Estimated by a model fitted to DFT

{"formula": "h-BN", "sg": "P63/mmc", "case": "C occupying one B site adjacent to As substituting for B", "xc": "estimated HSE06", "remark": "shallow levels aren't counted", "E_C − ε(+1/0) [eV]": 1.69}